Estimates, from a fitted model

Columns: ML-estimated band gap [electronvolts]; ML-estimated formation energy [eV/atom]; ML-estimated shear modulus [GPa]
CuGaInO4: 2.29, -1.72, 59
CaEr3In3Ga2O13: 4.34, -2.84, 66
Al0.85In0.15P0.85Sb0.15 (space group F-43m, no. 216): 1.84, -0.61, 40.7
AgMgCrS3: 1.46, -0.94, 29.4
Ho0.2O3Tb1.8: 4.73, -3.85, 65
PtCr2S4 (space group P-3m1): 0.80, -0.76, 45.4
KIn0.15Ga0.85Te2: 1.59, -0.81, 11.4
CaCd4Te5: 1.77, -0.72, 11.9